Approximate values from a learned model for materials that may not exist:

ML-r²SCAN+rVV10 run on amorphous La89Al11 oxynitride with 39% N (remark: a learned potential made the glass) finished: tensile modulus = 72 GPa